Sc$_3$Al$_3$C$_2$O$_5$ (space group P6$_3$/mmc, #194) was studied in ML-r²SCAN with spin–orbit coupling, where its valence-band spin-splitting strength α$_v$ equals 0.000 eV Å.

Sc8Au2Ni3N3 (space group P-3m1) was studied in ML-DFT (r2SCAN), where its absorption cross section per unit volume of a small sphere in water from 400 to 700 nm equals 21 μm²/μm³.

Ca8Ge7SiO24 (space group P-1) was studied in ML-r²SCAN shifted to the HSE06 gap, where its refractive index in the long-wavelength limit equals 1.9.

HfAu4Zn3 (space group P4/mmm) was studied in ML-DFT (r2SCAN), where its absorption cross section per unit volume of a small sphere in water from 400 to 700 nm equals 18 μm²/μm³.

Within ML-DFT (r2SCAN), La$_3$ZnIn (space group C2/m, #12) is found to have an E of 50 GPa.

LiLu$_2$AgMg$_8$S$_{12}$ (space group C2, #5) was studied in ML-DFT (r2SCAN), where its hydrostatic charge coefficient d$_h$ (absolute value) equals 0.6 pC/N.

Ti$_4$Sn(PO$_4$)$_6$ (space group R-3, #148) was studied in ML-DFT (r2SCAN), where its transverse sound velocity equals 4.1 km s⁻¹.

Within ML-DFT (r2SCAN), Sr$_3$Ga$_2$N$_4$ (space group Pnna, #52) (T/K = 300) is found to have a four-phonon percentage of the total scattering rate of heat-carrying phonons of 8.